A machine-learned model estimated all of the following values to approximate the stated functional; they are not calculations or measurements. Some random noise has been added.

The ML-r2SCAN relaxed work of separation (cost per unit area of detaching the film, with the impurity on the more favourable face) for an interface holding sulfur at 2.1 atoms per nm² between In (101) and Ti-terminated Ti5Si3 (0001) (remark: not checked against measurements) is 1.4 J/m^2.
The value we adopt for the ML-r2SCAN work of adhesion (energy per area to part the interface into relaxed surfaces, leaving the impurity where the energy is lower) of Ag (111) in contact with OsO2 (101) across an interface containing hydrogen at an areal density of 13.3 nm^-2 (remark: not checked against measurements) is about 0.3 J/m^2.
Note on the NiAl (110)/Hf-terminated SrHfO3 (101) stack with a sheet density of 1.1e15 nitrogen atoms per cm² between the layers (remark: this method failed a lab check: a work of adhesion's change between two substrates): separation energy per unit area (after relaxation, impurity kept on the side that minimizes the energy) with ML-r2SCAN+rVV10 is 1.7 J/m^2.
The relaxed film-substrate work of separation that ML-r2SCAN assigns to a film of Pb (111) on Zr-terminated Zr2SnC (0001) with a sheet density of 5.8e14 zirconium atoms per cm² at the interface (remark: not checked against measurements) is 2.1 J/m^2.
In ML-r2SCAN+rVV10, the film-substrate work of separation (including relaxation, with the impurity remaining on the surface where it is more stable) associated with Cu (001) on MoB (112) with boron at an areal density of 3.9 nm^-2 trapped beneath the film (remark: this method has passed no lab check, and failed one on pairs that react) is 3.8 J/m^2.
Estimated work of adhesion (energy per area to part the interface into relaxed surfaces, leaving the impurity where the energy is lower) for the interface between CuZn (110) and rock salt-type TaN (001) containing an amount of aluminum equivalent to 0.70 ML (remark: not checked against measurements) (ML-r2SCAN): 1.65 J/m^2.
ML-r2SCAN+rVV10 puts the interfacial work of separation for the K (110)/MoC (10-11) boundary decorated with a sheet density of 1.4e15 sulfur atoms per cm² (remark: this method has passed no lab check, and failed one on pairs that react) at 2.4 J/m^2.
If you need the relaxed work of separation (cost per unit area of detaching the film, with the impurity on the more favourable face) for the Au (001)/bixbyite-type In2O3 (110) boundary decorated with an amount of boron equivalent to 0.22 ML (remark: this method failed a lab check: a work of adhesion's change between two substrates), ML-r2SCAN+rVV10 gives about 1.0 J/m^2.
The work of separation for a film of Mo (110) on tetragonal zirconia-type HfO2 (101) with oxygen at 0.56 monolayer coverage at the interface (remark: not checked against measurements), according to ML-r2SCAN, is about 1.26 J/m^2.
At the ML-r2SCAN+rVV10 level, the relaxed separation work for the TiN (001)/tungsten carbide-type TaN (10-10) stack with a sheet density of 9.5e14 sulfur atoms per cm² between the layers (remark: this method has passed no lab check, and failed one on pairs that react) is 0.51 J/m^2.
The predicted relaxed separation work for the interface between Cu (001) and Ti-terminated TiB2 (0001) containing 6.3 atoms/nm² of hydrogen (remark: not checked against measurements), using ML-r2SCAN, is 2.9 J/m^2.
According to ML-r2SCAN, the interfacial work of separation (both surfaces relaxed, impurity retained by the one that binds it more strongly) for Au (111)/TiN (001) with zirconium impurities at 1.1e15 cm⁻² between film and substrate (remark: not checked against measurements) equals 2.9 J/m^2.
Question: For K (110) in contact with TiSi (001) across an interface containing 7.1e14 chlorine atoms per square centimetre (remark: this method has passed no lab check, and failed one on pairs that react), what is the relaxed work of separation (impurity left on the energetically preferred surface) in ML-r2SCAN+rVV10? Answer: 0.8 J/m^2.
Estimated work of separation (relaxed separated slabs minus the joined interface, per unit area, with the impurity on its preferred side) for the Pb (111)-on-Pb-terminated PbTiO3 (100) interface carrying oxygen at an areal density of 4.9 nm^-2 (remark: this method failed a lab check: a work of adhesion's change between two substrates) (ML-r2SCAN+rVV10): 0.59 J/m^2.
When the Ag (111)/LaAlO3 (10-14) boundary decorated with nitrogen at a coverage of 0.18 ML (remark: not checked against measurements) is treated with ML-r2SCAN, the relaxed adhesion energy (work per area to split the interface, minimized over which surface keeps the impurity) is 1.0 J/m^2.
ML-r2SCAN puts the relaxed separation energy per unit area for tetragonal zirconia-type ZrO2 (001) coated with Sn (100), with chlorine impurities at 8.4e14 cm⁻² at the boundary (remark: not checked against measurements) at 0.3 J/m^2.
Method: ML-r2SCAN+rVV10; property: relaxed separation energy per unit area; structure: a film of Fe (110) on WO3 (001) with 3.7e14 atoms/cm² of oxygen at the interface (remark: this method failed a lab check: a work of adhesion's change between two substrates); value: 1.11 J/m^2.
For the Nb (110)/HfN (110) stack with 11.0 atoms of fluorine per square nanometre between the layers (remark: this method has passed no lab check, and failed one on pairs that react), we find the ML-r2SCAN+rVV10 relaxed film-substrate work of separation to be 0.9 J/m^2.
